Estimates for ideal, clean interfaces

Q: What does surrogate r²SCAN+rVV10 give for a P42/mnm V8N(100)/Fd-3m Ge(100) junction (remark: this method failed a lab check: work of separation)?
A: The work of separation (WoS) is 3.71 J/m².

Task: estimate the surrogate r²SCAN+rVV10 result for an Ibam SiS2(010)/I41/a SrMoO4(001) junction.
Answer: work of separation (WoS) 0.36 J/m²

Task: estimate the surrogate r²SCAN+rVV10 result for I4/mmm Hf3Te2(001) on C2/m As2Te3(001) (remark: this method failed a lab check: work of separation).
Answer: work of separation (WoS) 0.28 J/m²

Task: estimate the surrogate r²SCAN+rVV10 result for Ag(111) on Al2SiO5(001) (andalusite structure) (remark: this method failed a lab check: a work of adhesion's change between two substrates).
Answer: interfacial cleavage energy 0.64 J/m²

Q: What does surrogate r²SCAN+rVV10 give for an I4/mmm MoSi2(001)/Im-3m W(110) junction?
A: The work of separation (WoS) is 4.71 J/m².

Q: What does surrogate r²SCAN+rVV10 give for a P63/mmc Zr(0001)/Pna21 BeSiN2(100) junction (remark: this method failed a lab check: work of separation)?
A: The work of separation (WoS) is 3.45 J/m².

Task: estimate the surrogate r²SCAN+rVV10 result for a P41212 SiO2(001)/P4/nmm BiOI(001) junction.
Answer: work of separation (WoS) 0.21 J/m²

Q: What does surrogate r²SCAN+rVV10 give for a P63/mmc Be(0001)/P-3m1 Ti2O(10-10) junction?
A: The work of separation (WoS) is 4.06 J/m².